- MgSi7P2 in I-4m2, #119, V_P center, Δμ at the growth limit of lowest defect ΔHf: ML-r2SCAN+rVV10 with HSE06 band edges (remark: further charges may be stable) defect formation energy with EF halfway between the VBM and CBM 2.51 eV
- Bi6Ti3TeO18 in P1, #1, Ta_Bi center, Δμ at the growth limit of lowest defect ΔHf: ML-r2SCAN with HSE06 band edges (remark: further charges may be stable) defect formation energy with EF halfway between the VBM and CBM 1.43 eV
- Ba3Si2As4 in C2/c, N on As's site, in the growth that favours it most: ML-r2SCAN+rVV10 with HSE06 band edges (remark: further charges may be stable) defect formation energy with EF halfway between the VBM and CBM 1.87 eV
- Mg2GeSe4 in Pnma, #62, V_Ge center, Δμ at the growth limit of lowest defect ΔHf: ML-r2SCAN with HSE06 band edges (remark: further charges may be stable) defect formation energy with EF halfway between the VBM and CBM 2.13 eV
- ZnO in Fm-3m, #225, Si_i center: an ML model of the study of a defect (r2SCAN, against HSE06's band edges) (remark: further charges may be stable) defect formation energy E_f (EF at midgap, most favorable chemical potentials) 1.17 eV
- RaSiO3 in R-3m, P on Si's site, in the growth that favours it most: ML-r2SCAN with HSE06 band edges (remark: further charges may be stable) defect formation energy with EF halfway between the VBM and CBM 0.87 eV
- Ti2Ir2BiAs in Pm, #6, H_i center, Δμ at the growth limit of lowest defect ΔHf: ML-r2SCAN with HSE06 band edges (remark: further charges may be stable) defect formation energy with EF halfway between the VBM and CBM 1.54 eV
- TeO2 in Pbca, #61, N_O center, Δμ at the growth limit of lowest defect ΔHf: ML-r2SCAN+rVV10 with HSE06 band edges (remark: further charges may be stable) defect formation energy with EF halfway between the VBM and CBM 3.04 eV
- wolframite-type ZnWO4, In_Zn center: an ML model of the study of a defect (r2SCAN, against HSE06's band edges, with one trapped carrier's self-interaction removed) (remark: further charges may be stable) defect formation energy E_f (EF at midgap, most favorable chemical potentials) -0.93 eV
- SrZn2O3 in P212121, As on Sr's site, in the growth that favours it most: ML-r2SCAN with HSE06 band edges (remark: further charges may be stable) defect formation energy with EF halfway between the VBM and CBM 1.52 eV
- Bi2O2(SeO3) in Aem2, Cl on O's site, in the growth that favours it most: ML-r2SCAN+rVV10 with HSE06 band edges (remark: further charges may be stable) defect formation energy with EF halfway between the VBM and CBM 1.33 eV
- BeSnSbP in Cc, B on P's site, in the growth that favours it most: ML-r2SCAN+rVV10 with HSE06 band edges (remark: further charges may be stable) defect formation energy with EF halfway between the VBM and CBM 2.16 eV
- CaGeSiO5 in C2/c, #15, La_Ca center, Δμ at the growth limit of lowest defect ΔHf: ML-r2SCAN with HSE06 band edges (remark: further charges may be stable) defect formation energy with EF halfway between the VBM and CBM -0.09 eV
- BaMgBiF in P4/nmm, #129, Cu_Mg center, Δμ at the growth limit of lowest defect ΔHf: ML-r2SCAN+rVV10 with HSE06 band edges (remark: further charges may be stable) defect formation energy with EF halfway between the VBM and CBM 0.45 eV
- Cd7ZnTe8 in F-43m, Ni on Cd's site: an ML model of the study of a defect (r2SCAN+rVV10, against HSE06's band edges, with one trapped carrier's self-interaction removed) (remark: further charges may be stable) defect formation energy E_f (EF at midgap, most favorable chemical potentials) 0.77 eV
- MoSeS in P63mc, #186, Mn_Mo center, Δμ at the growth limit of lowest defect ΔHf: ML-r2SCAN+rVV10 with HSE06 band edges (remark: further charges may be stable) defect formation energy with EF halfway between the VBM and CBM 1.67 eV
- FeSbO4 in C2/m, #12, Cu_Fe center: an ML model of the study of a defect (r2SCAN, against HSE06's band edges) (remark: further charges may be stable) defect formation energy E_f (EF at midgap, most favorable chemical potentials) 1.15 eV
- Cr3SbS6 in P21/m, #11, V_Cr center, Δμ at the growth limit of lowest defect ΔHf: ML-r2SCAN+rVV10 with HSE06 band edges (remark: further charges may be stable) defect formation energy with EF halfway between the VBM and CBM 1.08 eV
- AgZn3InS5 in P21, #4, Mg_i center: an ML model of the study of a defect (r2SCAN, against HSE06's band edges) (remark: further charges may be stable) defect formation energy E_f (EF at midgap, most favorable chemical potentials) 2.24 eV
- Sr2SnSiN4 in P21, #4, K_Sr center: an ML model of the study of a defect (r2SCAN, against HSE06's band edges, with one trapped carrier's self-interaction removed) (remark: further charges may be stable) defect formation energy E_f (EF at midgap, most favorable chemical potentials) 0.91 eV
- MgS2O7 in P1, #1, Mg_i center, Δμ at the growth limit of lowest defect ΔHf: ML-r2SCAN with HSE06 band edges (remark: further charges may be stable) defect formation energy with EF halfway between the VBM and CBM 3.49 eV
- LiAg2GaIn2O6 in R-3m, #166, Mg_In center: an ML model of the study of a defect (r2SCAN, against HSE06's band edges, with one trapped carrier's self-interaction removed) (remark: further charges may be stable) defect formation energy E_f (EF at midgap, most favorable chemical potentials) 0.38 eV
- FrNaTe in P4/nmm, #129, Fr_Na center, Δμ at the growth limit of lowest defect ΔHf: ML-r2SCAN+rVV10 with HSE06 band edges (remark: further charges may be stable) defect formation energy with EF halfway between the VBM and CBM 0.72 eV
- LaRh3O6 in P-1, interstitial La, in the growth that favours it most: ML-r2SCAN with HSE06 band edges (remark: further charges may be stable) defect formation energy with EF halfway between the VBM and CBM 6.78 eV
- K2H7P3O9 in P-1, #2, V_O center, Δμ at the growth limit of lowest defect ΔHf: ML-r2SCAN with HSE06 band edges (remark: further charges may be stable) defect formation energy with EF halfway between the VBM and CBM 1.15 eV
- MgGeAs2 in I-42d, #122, N_i center: an ML model of the study of a defect (r2SCAN, against HSE06's band edges) (remark: further charges may be stable) defect formation energy E_f (EF at midgap, most favorable chemical potentials) 3.26 eV
- Cd3Te2Se in Cc, #9, V_Se center, Δμ at the growth limit of lowest defect ΔHf: ML-r2SCAN+rVV10 with HSE06 band edges (remark: further charges may be stable) defect formation energy with EF halfway between the VBM and CBM 1.47 eV
- HfO2 in Pnma, #62, Er_Hf center, Δμ at the growth limit of lowest defect ΔHf: ML-r2SCAN with HSE06 band edges (remark: further charges may be stable) defect formation energy with EF halfway between the VBM and CBM 0.20 eV
- Ca4Nb2O9 in P21/c, interstitial Ag, in the growth that favours it most: ML-r2SCAN with HSE06 band edges (remark: further charges may be stable) defect formation energy with EF halfway between the VBM and CBM 3.11 eV
- orthorhombic CaSnO3, S_O center, Δμ at the growth limit of lowest defect ΔHf: ML-r2SCAN with HSE06 band edges (remark: further charges may be stable) defect formation energy with EF halfway between the VBM and CBM 2.43 eV
- BaSc2Te4 in Pnma, Sb on Te's site, in the growth that favours it most: ML-r2SCAN+rVV10 with HSE06 band edges (remark: further charges may be stable) defect formation energy with EF halfway between the VBM and CBM 0.81 eV
- InAlO3 in P63/mmc, #194, Si_Al center, Δμ at the growth limit of lowest defect ΔHf: ML-r2SCAN with HSE06 band edges (remark: further charges may be stable) defect formation energy with EF halfway between the VBM and CBM 0.01 eV